{"compound": "amorphous Y37H43Si15N5 at 1.835 g/cm³", "method": "ML-r2SCAN+rVV10", "remark": "a learned potential made the glass", "formation energy per atom [eV per atom]": -0.81}
{"compound": "amorphous Ta77Bi14Se9 oxide", "method": "ML-r2SCAN+rVV10", "remark": "a learned potential made the glass", "formation energy per atom [eV per atom]": -2.72}
{"compound": "melt-quenched amorphous P2O5–In2O3 (61 mol% P2O5, 39 mol% In2O3)", "method": "ML-r2SCAN+rVV10", "remark": "a learned potential made the glass", "formation energy per atom [eV per atom]": -2.25}
{"compound": "amorphous Ga70In12Zn10Si8 oxide", "method": "ML-r2SCAN+rVV10", "remark": "a learned potential made the glass", "formation energy per atom [eV per atom]": -2.03}